Rough figures, taken from calculations and perturbed at random.

Using approximate r2SCAN+rVV10, we find that the work per unit area to rigidly separate the interface for monolayer MoSi2N4 on VS2 is 0.30 J/m2.
Here the valence band offset of the film with respect to the substrate for Pnma GdScO3(110) on Pbcn BiVO4(010) (remark: 4f levels left out) is given by approximate r2SCAN+rVV10 with HSE06 band edges as 0.0 eV.
System: a missing Al atom complexed with a substitutional N impurity at the O site in rhombohedral lanthanum aluminate; functional: approximate HSE; binding energy E_b for neutral defects (positive = bound): 3.8 eV.
Checked the approximate r²SCAN unrelaxed W_ad for Ir3Si on amorphous HfSiO4 (remark: a learned potential made the glass) and got 0.92 J/m2.
For a system consisting of monolayer Sb2Te2Se stacked on monolayer SiH (remark: this method failed a lab check: barrier for holes), the approximate r2SCAN+rVV10 with HSE06 band edges valence band offset of the bottom layer with respect to the top layer is -0.1 eV.
The short answer is that the approximate r²SCAN migration energy (E_m) for three-dimensional transport for Mo migration by the interstitial mechanism in SrTiO3 (I4/mcm, tetragonal, charge +6) (remark: In r2SCAN a form with the displaced host atom further from the guest, or the host further rearranged, lies up to 0.1 eV below the lowest compact form) is about 2.89 eV.
The table lists the approximate HSE06 + spin-orbit coupling change in electron barrier height (ΔΦ_B,n) for As for Si in plane 1 (site 1, with 1 Co and 3 Si as neighbours) at a contact of amorphous Co0.50Si0.50 on Si, sample 2 as about -0.3 eV.
When the Si0.5Ge0.5/Si(001) heterojunction with Cu incorporated interstitially at the interface (1.69×10¹⁴ per cm²) (remark: another sort of site lies lower; the alloy is an ordered stand-in) is treated with approximate r²SCAN, the segregation energy from bulk Si is -0.02 eV.
Approximate HSE06 + spin-orbit coupling | P for Si in the film (site 1, with 1 Co and 4 Si as neighbours) at a contact of amorphous Co0.50Si0.50 on Si, sample 2 | impurity segregation energy from the bulk | -0.97 eV
Question: For B interstitial migration in aluminum nitride (+3 charge state), what is the (0 0 1) in-plane migration barrier in approximate r²SCAN? Answer: 0.60 eV.
